formula  symmetry  functional  estimated band gap [eV]
trigonal potassium rubidium iron telluride K2Rb2Fe2Te5  P-31m, no. 162  ML-hybrid DFT (HSE06)  1.3